Surrogate-model predictions

When Ta2Si(112) covered by CuS(0001) is calculated with ML-predicted r2SCAN+rVV10, the ideal work of separation is 3.57 J m⁻².
When Cu3Sn(001) covered by TiSe(10-10) is calculated with ML-predicted r2SCAN+rVV10, the ideal work of separation is 0.96 J m⁻².
When Bi2Ti4O11(100) covered by CoGe(100) is calculated with ML-predicted r2SCAN+rVV10 (remark: this method failed a lab check: work of separation), the ideal work of separation is 0.51 J m⁻².
When Cu2ZnSnSe4(100) covered by hexagonal NbN(10-12) is calculated with ML-predicted r2SCAN+rVV10 (remark: this method failed a lab check: work of separation), the ideal work of separation is 2.48 J m⁻².
We ran ML-predicted r2SCAN+rVV10 on Ge(100) covered by Sc2C(01-11) (remark: this method failed a lab check: work of separation) and found that its ideal work of separation is 1.96 J m⁻².
When Fm-3m Pb(111) on C2/m ZnV2O6(10-1) is calculated with ML-predicted r2SCAN+rVV10 (remark: this method failed a lab check: work of separation), the ideal work of separation is 0.54 J m⁻².
When CdAs2(100) covered by BaH2(001) is calculated with ML-predicted r2SCAN+rVV10, the ideal work of separation is 0.9 J m⁻².
When ZrIr3(111) covered by hexagonal Co(0001) is calculated with ML-predicted r2SCAN+rVV10, the ideal work of separation is 4.47 J m⁻².
When the Ga2O3(11−20) (corundum structure)/CoAl(110) interface is calculated with ML-predicted r2SCAN+rVV10 (remark: this method failed a lab check: a work of adhesion's change between two substrates), the ideal work of separation is 2.02 J m⁻².
We ran ML-predicted r2SCAN+rVV10 on Pm-3m YPd3(111) on Pm-3m ThRh3(100) and found that its ideal work of separation is 3.43 J m⁻².
We ran ML-predicted r2SCAN+rVV10 on P63/mmc Ti2AlC(0001) on P6322 Ni3N(10-11) and found that its ideal work of separation is 4.73 J m⁻².
We ran ML-predicted r2SCAN+rVV10 on FeNi3(100) covered by Pt2Ge(10-10) and found that its ideal work of separation is 4.36 J m⁻².
When NbRu(110) covered by PdAs2(100) is calculated with ML-predicted r2SCAN+rVV10, the ideal work of separation is 3.33 J m⁻².
When La4Ti3O12(0001) covered by BaBr2(001) is calculated with ML-predicted r2SCAN+rVV10, the ideal work of separation is 0.59 J m⁻².
When P6422 TaSi2(10-10) on P4/mbm Mo3B2(100) is calculated with ML-predicted r2SCAN+rVV10, the ideal work of separation is 4.84 J m⁻².
We ran ML-predicted r2SCAN+rVV10 on LaMg2(100) covered by Pm(0001) and found that its ideal work of separation is 1.92 J m⁻².